crystal	symmetry	system	functional	remark	result
amorphous Ge$_{0.31}$Si$_{0.07}$Sb$_{0.06}$Te$_{0.2}$Se$_{0.36}$	-	-	ML-r²SCAN+D3	a learned potential made the glass	formation energy -0.1 eV/atom
Fe$_3$Ni (11$\bar{2}$0) surface	R$\bar{3}$c	-	ML-r²SCAN	-	surface energy per unit area 2.4 J/m²
Zr-ended SrZrO$_3$ (101) (orthorhombic perovskite type) covered by Ga (010)	-	-	ML-r²SCAN+rVV10	this method failed a lab check	interfacial cleavage energy 1.0 J/m²
ScFeGa$_2$	Cmcm	-	ML-r²SCAN	-	average linear thermal expansivity at room temperature 13 10⁻⁶/K
Na$_5$SiAs$_3$ (11$\bar{2}$) surface	P2$_1$/c	-	ML-r²SCAN	-	surface energy per unit area 0.4 J/m²
Ca12Mg12PN15	C2	Se on P's site	an ML model of the study of a defect (r²SCAN, against HSE06's band edges)	further charges may be stable	formation energy of the defect with the Fermi level at mid-gap, under growth conditions that favour it 0.2 eV
RaGaF$_5$	P2$_1$2$_1$2$_1$	-	ML-r²SCAN, with HSE06's ε∞	-	static dielectric constant 9
β-Al$_{0.25}$In$_{0.5}$Ga$_{1.25}$O$_3$/β-AlIn$_{0.25}$Ga$_{0.75}$O$_3$ heterostructure on β-In$_{0.25}$Ga$_{1.75}$O$_3$($\bar{2}$01)	-	-	an ML model of a dielectric-dependent hybrid+SOC	this method failed a lab check	band offset CBM(β-AlIn$_{0.25}$Ga$_{0.75}$O$_3$) − CBM(β-Al$_{0.25}$In$_{0.5}$Ga$_{1.25}$O$_3$) 0.6 eV